Machine-learned estimates follow: all values approximate what the named method would give, and none is a calculation or measurement. Some random noise has been added.

With the ML-estimated r2SCAN meta-GGA functional, the relaxed work of separation for an overlayer of Mo(110) on orthorhombic perovskite-type LaScO3(010) with 1.1e15 atoms/cm² of fluorine at the buried interface (remark: not checked against measurements) works out to 1.22 J m-2.
Result for the interface between Pb(111) and Si-terminated caesium chloride-type RuSi(111) containing 4.9e14 carbon atoms per square centimetre (remark: this method has passed no lab check, and failed one on pairs that react), ML-estimated r²SCAN+rVV10 level, work of separation (relaxed separated slabs minus the joined interface, per unit area, with the impurity on its preferred side): 1.3 J m-2.
Density functional theory with ML-estimated r2SCAN meta-GGA puts the separation energy per unit area (after relaxation, impurity kept on the side that minimizes the energy) for a layer of Al(111) on a substrate of antifluorite-type Li2O(111) with oxygen at an areal density of 6.3 nm^-2 sandwiched between them (remark: not checked against measurements) at 0.7 J m-2.
The ML-estimated r2SCAN meta-GGA data give the relaxed work of separation (cost per unit area of detaching the film, with the impurity on the more favourable face) for In(101) on MoSi-terminated A15-type Mo3Si(001) with a sheet density of 2.5e14 boron atoms per cm² between them (remark: not checked against measurements) as 1.9 J m-2.
For the relaxed separation energy per unit area for the Ag(111)-on-B-terminated aluminium diboride-type TaB2(0001) interface carrying 12.1 atoms/nm² of aluminum (remark: not checked against measurements), the ML-estimated r2SCAN meta-GGA value is about 1.9 J m-2.
Using ML-estimated r2SCAN meta-GGA, we find that the relaxed work of separation (impurity left on the energetically preferred surface) for Cr(110) bonded to rock salt-type VN(110) with oxygen at 4.2 atoms per nm² in between (remark: not checked against measurements) is 2.8 J m-2.
The ML-estimated r²SCAN+rVV10 data give the interfacial work of separation for the NiAl(110)/anti-CdI2-type Ta2C(01-12) stack with 10.3 atoms/nm² of nitrogen between the layers (remark: this method has passed no lab check, and failed one on pairs that react) as 2.96 J m-2.
Within ML-estimated r2SCAN meta-GGA, the relaxed work of separation (cost per unit area of detaching the film, with the impurity on the more favourable face) for the W(110)/B-terminated CuAl2-type Mo2B(001) interface after the addition of 13.1 phosphorus atoms per square nanometre (remark: not checked against measurements) comes to 1.5 J m-2.
Note that the ML-estimated r²SCAN+rVV10 interfacial work of separation for the Pt(001)/HfO2(-111) (baddeleyite type) boundary decorated with 1 ML of oxygen (remark: this method failed a lab check: a work of adhesion's change between two substrates) is about 0.5 J m-2.
Note on NiAl(110) deposited over chlorine impurities at 1.3e15 cm⁻² on rock salt-type VC(001) (remark: this method has passed no lab check, and failed one on pairs that react): interfacial work of separation (both surfaces relaxed, impurity retained by the one that binds it more strongly) with ML-estimated r²SCAN+rVV10 is about 0.5 J m-2.
Turning to In(101) on β-YF3-type YF3(111) with chlorine at a coverage of 2/3 ML where the two meet (remark: not checked against measurements), the ML-estimated r2SCAN meta-GGA relaxed work of adhesion amounts to about 0.5 J m-2.
The ML-estimated r2SCAN meta-GGA result for the work of adhesion (energy per area to part the interface into relaxed surfaces, leaving the impurity where the energy is lower) of the NiAl(110)/Si-terminated 312 MAX-type Ti3SiC2(0001) junction incorporating 0.56 ML of phosphorus (remark: not checked against measurements) is 1.0 J m-2.
ML-estimated r²SCAN+rVV10 puts the interfacial work of separation for the Au(001)/rock salt-type NaF(001) stack with aluminum at a dose of 1.2e15 cm^-2 between the layers (remark: this method failed a lab check: a work of adhesion's change between two substrates) at 0.4 J m-2.
